# Estimates from a network trained on simulations for possibly hypothetical materials (not first-principles results)

MgW2O7 (P21/c) by ML-HSE06 (remark: without LO-TO splitting) → top optical phonon 1056 cm-1
face-centered cubic Au, single copper impurity atom by ML-r2SCAN → heat of solution from its element 0.0 eV
Cr2Rh (I4/mmm), (1 0 2) surface plane by ML-r2SCAN → work function 4.2 eV
Ta0.7Sm0.3O1.34N0.57/1L-WSe2 heterojunction by ML-r2SCAN with hybrid band edges (remark: a learned potential made the glass; this method failed a lab check; 4f levels left out) → electron barrier 0.7 eV
Hf5Ga3 contact to gallium antimonide (100) by ML-r2SCAN with HSE06 band edges (remark: this method failed a lab check) → electron barrier 0.4 eV
GaAs0.25P0.75/AlAs0.125P0.875 on AlP(001) by ML-HSE06 + spin-orbit coupling (remark: this method failed a lab check) → electron barrier from the first layer into the second -0.6 eV
KNaScNbO5 (P4/nmm), potassium vacancy (V_{K}), at the defect's most favorable μ limit by ML-r2SCAN with HSE06 band edges (remark: further charges may be stable) → formation energy with Fermi level in mid gap 0.2 eV
film of molybdenum(110) on zabuyelite-type lithium carbonate (001) by ML-r2SCAN+rVV10 with HSE06 band edges → electron barrier 3.3 eV
Tl4Sr8AuNb11O40 (P4/m), (100) surface by ML-r2SCAN → surface energy 0.7 J/m2
Mg0.5Ta0.5O1.5N0.17/1L-WS2 heterojunction by ML-r2SCAN with hybrid band edges (remark: a learned potential made the glass; this method failed a lab check) → electron barrier 1.6 eV
YAgGeBi2Te7 (P21/c), tellurium antisite on the yttrium site (Te_{Y}), at the defect's most favorable μ limit by ML-r2SCAN+rVV10 with HSE06 band edges (remark: further charges may be stable) → formation energy with Fermi level in mid gap 0.8 eV
NaErS2 (R-3m), magnesium incorporated on the erbium sublattice (Mg_{Er}) by ML-r2SCAN with HSE06 band edges (remark: further charges may be stable; 4f levels left out) → transition level above valence band (0/-1) 0.5 eV
zinc(0001)/1L-SnS junction by ML-r2SCAN+rVV10 with HSE06 band edges (remark: this method failed a lab check) → electron barrier 0.9 eV
AgCd2InS4 (I-42m), (1 1 0) surface plane, from the bulk band edges by ML-r2SCAN+rVV10 → ionization energy 6.1 eV
Sc2AlGe (P21/m) by ML-r2SCAN → plasma frequency 3.3 eV
melt-quenched amorphous Si0.68Ta0.27Al0.05OxNy (N/(N+O) = 0.31) by ML-r2SCAN (remark: a learned potential made the glass) → formation energy -2.2 eV/atom
cubic rubidium hydride (100)/cubic SrN2O6(110) heterointerface by ML-r2SCAN+rVV10 with HSE06 band edges → valence offset (film less substrate) 4.2 eV
NbCrC2 (R-3m) by ML-r2SCAN → predicted band gap 0.0 eV
cadmium oxide/gallium antimonide heterojunction by ML-r2SCAN with hybrid band edges (remark: a learned potential made the glass; this method failed a lab check) → electron barrier -0.8 eV
MnSn15O32 (P-1), (3 1 2) surface plane by ML-r2SCAN → surface energy 1.5 J/m2
melt-quenched amorphous Ta0.88Y0.12O2.38 by ML-r2SCAN+rVV10 (remark: a learned potential made the glass) → formation energy -3.1 eV/atom
Y3Sc3Se4S4 (Cmmm) by ML-r2SCAN → predicted band gap 0.0 eV
C6H14BaAg8O14 (P-1) by ML-r2SCAN+rVV10 → energy of formation -0.8 eV/atom
amorphous Ti54Si26Mo20 oxide by ML-r2SCAN+rVV10 (remark: a learned potential made the glass) → density 3.7 g/cm³
melt-quenched amorphous Sn0.37Si0.3Mg0.19Ga0.14O1.74 by ML-r2SCAN+rVV10 (remark: a learned potential made the glass) → Young's modulus 103 GPa
melt-quenched amorphous Ag9Ge51Sb40 by ML-r2SCAN+rVV10 (remark: a learned potential made the glass) → formation energy 0.2 eV/atom
CdCa2F6 (C2/m) by ML-HSE06 → predicted band gap 7.1 eV
Th4PdAu (I422), (3 2 1) surface plane by ML-RPBE → adsorption energy of N by RPBE -2.7 eV
Na3Tb2LuSe4S2 (Pc), (0 1 2) surface plane by ML-r2SCAN (remark: 4f levels left out) → ionization energy 5.2 eV
KYP (P-3m1), (10-13) surface plane by ML-r2SCAN → surface energy 0.3 J/m2
melt-quenched amorphous Al0.5Ta0.3La0.12Ti0.08O1.84 by ML-r2SCAN+rVV10 (remark: a learned potential made the glass) → formation energy -3.2 eV/atom
Mg6V3AsS4O12 (P1) by ML-r2SCAN → electronic permittivity by r2SCAN 4.0